Fr2CsAl2TlTeSe5 in C2; ML-HSE06; estimated bandgap energy: 2.23 eV